Estimates for ideal, clean interfaces

ML-r²SCAN+rVV10 run on film of Im-3m Fe (100) on I4/mcm Ni2B (211) finished: interfacial work of separation = 4.09 J m⁻²
ML-r²SCAN+rVV10 run on film of Im-3m Ta (100) on Fm-3m Xe (110) (remark: this method failed a lab check: work of separation) finished: interfacial work of separation = 0.21 J m⁻²
ML-r²SCAN+rVV10 run on film of I-4 Ni3P (110) on P4/mmm MnPt (001) finished: interfacial work of separation = 3.36 J m⁻²
ML-r²SCAN+rVV10 run on Cmc21 Al4CO4(010) on P42/mnm TiO2(100) finished: interfacial work of separation = 1.13 J m⁻²
ML-r²SCAN+rVV10 run on Immm V3B4(001) on P63/mmc Hf(10-11) finished: interfacial work of separation = 5.21 J m⁻²
ML-r²SCAN+rVV10 run on P-3m1 HfS2(0001) on Fm-3m PbTe(100) finished: interfacial work of separation = 0.33 J m⁻²
ML-r²SCAN+rVV10 run on I4/mmm NbGa3(001) on I4/mcm Cr5B3(001) finished: interfacial work of separation = 5.72 J m⁻²
ML-r²SCAN+rVV10 run on film of Pm-3m HoTl (110) on Pnma YAlO3 (100) (remark: this method failed a lab check: work of separation) finished: interfacial work of separation = 1.87 J m⁻²
ML-r²SCAN+rVV10 run on Pm-3m ScAl3(110) on P4132 Ta3Al2C(110) finished: interfacial work of separation = 3.11 J m⁻²
ML-r²SCAN+rVV10 run on film of Pm-3m MgAg (110) on Fm-3m PbSe (100) (remark: this method failed a lab check: work of separation) finished: interfacial work of separation = 0.96 J m⁻²
ML-r²SCAN+rVV10 run on film of I4/mmm Pa (110) on R-3m SrCN2 (01-12) (remark: this method failed a lab check: work of separation) finished: interfacial work of separation = 1.27 J m⁻²
ML-r²SCAN+rVV10 run on Pnma Cr3C(001) on P63/mmc Cr2AlC(0001) finished: interfacial work of separation = 6.02 J m⁻²
ML-r²SCAN+rVV10 run on film of Fd-3m Si (111) on Pnma Ca2GeO4 (100) finished: interfacial work of separation = 1.07 J m⁻²
ML-r²SCAN+rVV10 run on film of P-3m1 PtTe2 (0001) on Fm-3m CsF (110) (remark: this method failed a lab check: work of separation) finished: interfacial work of separation = 0.23 J m⁻²
ML-r²SCAN+rVV10 run on film of Pm-3m Ni3Si (100) on Fddd InOF (011) (remark: this method failed a lab check: work of separation) finished: interfacial work of separation = 1.64 J m⁻²
ML-r²SCAN+rVV10 run on film of P4_2/mnm Ti2N (110) on Im-3m Na (100) finished: interfacial work of separation = 1.11 J m⁻²
ML-r²SCAN+rVV10 run on film of P6_3/mcm Ti5Si3 (10-11) on P6_3/mmc SrCuAs (11-20) (remark: this method failed a lab check: work of separation) finished: interfacial work of separation = 1.86 J m⁻²
ML-r²SCAN+rVV10 run on film of Fm-3m PtIn2 (110) on Fm-3m MgO (100) (remark: this method failed a lab check: work of separation) finished: interfacial work of separation = 0.49 J m⁻²
ML-r²SCAN+rVV10 run on Pnma Ni2Si(001) on Pm-3n V3Sb(100) finished: interfacial work of separation = 4.17 J m⁻²
ML-r²SCAN+rVV10 run on Fm-3m Ir2P(110) on P63/mmc Be(10-11) finished: interfacial work of separation = 4.07 J m⁻²
ML-r²SCAN+rVV10 run on I4/mmm In(101) on R-3m Sb(0001) finished: interfacial work of separation = 0.5 J m⁻²
ML-r²SCAN+rVV10 run on film of Fm-3m Co2FeAl (111) on I4/mmm BaO2 (110) (remark: this method failed a lab check: work of separation) finished: interfacial work of separation = 2.93 J m⁻²
ML-r²SCAN+rVV10 run on film of Pmmn RuB2 (110) on I4/mmm BaO2 (001) (remark: this method failed a lab check: work of separation) finished: interfacial work of separation = 2.88 J m⁻²
ML-r²SCAN+rVV10 run on film of Pnma TiB (001) on Fm-3m RbBr (100) (remark: this method failed a lab check: work of separation) finished: interfacial work of separation = 0.66 J m⁻²
ML-r²SCAN+rVV10 run on film of Fm-3m InTe (100) on Im-3m Cr (100) finished: interfacial work of separation = 1.68 J m⁻²
ML-r²SCAN+rVV10 run on film of Fm-3m Mg2Ge (110) on Fd-3m Si (110) finished: interfacial work of separation = 1.88 J m⁻²
ML-r²SCAN+rVV10 run on Fm-3m AcH2(111) on Fm-3m TiC(100) finished: interfacial work of separation = 1.63 J m⁻²
ML-r²SCAN+rVV10 run on P63/m Nb3S4(10-10) on P-62m CaP(10-10) (remark: this method failed a lab check: work of separation) finished: interfacial work of separation = 1.58 J m⁻²
ML-r²SCAN+rVV10 run on film of P6_3/mmc Nb2AlC (10-10) on F-43m ScAuSn (110) (remark: this method failed a lab check: work of separation) finished: interfacial work of separation = 2.18 J m⁻²
ML-r²SCAN+rVV10 run on film of Cmcm HfTe5 (010) on R-3m KDyS2 (0001) (remark: this method failed a lab check: work of separation) finished: interfacial work of separation = 0.38 J m⁻²
ML-r²SCAN+rVV10 run on film of P-62m TaN (10-10) on Pnma Co2Si (001) finished: interfacial work of separation = 3.87 J m⁻²
ML-r²SCAN+rVV10 run on OsO2 (101) covered by Cu (111) (remark: this method has passed no lab check, and failed one on pairs that react) finished: interfacial work of separation = 1.84 J m⁻²